Estimates only: a machine-learned model predicted what each named method would give, and no value below is a calculation or measurement. Some random noise has been added.

Q: What is the surrogate HSE06 association energy (neutral defects, > 0 is attractive) for a complex of a ruthenium interstitial defect and a substitutional molybdenum impurity at the boron site in boron nitride (BN) (F-43m)? A: 0.23 eV.
The interfacial work of separation obtained with surrogate r2SCAN+rVV10 for CoAl(110) deposited over sulfur at 0.10 monolayer coverage on MgO(001) (remark: this method failed a lab check: a work of adhesion's change between two substrates) is 0.5 J m⁻².
For the Zn/Ge(100) interface with an interstitial aluminum atom (remark: an idealized interface), we find the surrogate r2SCAN segregation energy per atom (most stable interface position minus a position inside the semiconductor) to be -2.85 eV.
Surrogate r2SCAN+rVV10 puts the relaxed adhesion energy (work per area to split the interface, minimized over which surface keeps the impurity) for Ni(111)/NiGe(210) with carbon at 0.21 monolayer coverage between film and substrate (remark: this method has passed no lab check, and failed one on pairs that react) at 2.7 J m⁻².
Estimated complex binding energy (isolated defects minus complex) for neutral pair from neutral constituents for a complex of O at an interstitial site and Mo at an interstitial site in 3C-GaP (surrogate HSE06): 1.4 eV.
With the surrogate HSE06 functional, the binding energy (positive if they attract) (between neutral defects) for substitutional Mg on the Si site next to substitutional Sb on the Ge site in zinc-blende Si0.5Ge0.5 (F-43m, an ordered alloy) works out to 2.0 eV.
Using surrogate HSE06, we find that the binding energy of the added interstitial for aluminum at an interstitial site held at the Sb4V cluster in diamond-cubic germanium (Fd-3m) (remark: all defects neutral) is 2.7 eV.
When CaCO3(10-14) coated with Rh(111), with 3.7 aluminum atoms per square nanometre at the boundary (remark: this method failed a lab check: a work of adhesion's change between two substrates) is treated with surrogate r2SCAN+rVV10, the separation energy per unit area (after relaxation, impurity kept on the side that minimizes the energy) is about 1.2 J m⁻².
Density functional theory with surrogate HSE06 puts the binding energy (neutral defects, positive if bound) for the Al interstitial adjacent to a substitutional Bi dopant in diamond-cubic germanium (Fd3̄m, cubic) at 0.39 eV.
Q: What is the surrogate HSE06 complex binding energy for neutral defects (energy released on pairing) for a substitutional Sb impurity at the C site complexed with interstitial Ti in 4H-carborundum? A: 0.7 eV.
The value we adopt for the surrogate r2SCAN interfacial segregation energy of substitutional aluminum on the Si site at the boundary between Si(111) and a film of ZrGe (FeB type) (remark: an idealized interface) is -1.09 eV.
The surrogate r2SCAN value of the work of adhesion (energy per area to part the interface into relaxed surfaces, leaving the impurity where the energy is lower) for Mo(110) on tetragonal zirconia-structured HfO2(001) with oxygen at a coverage of 0.33 ML where the two meet (remark: not checked against measurements) is about 1.7 J m⁻².
